Calculated results with some random noise added

[approximate r2SCAN] BN, B-site Sn with an adjacent B vacancy [-2], zinc-blende: migration barrier (in all three dimensions) = 4.04 eV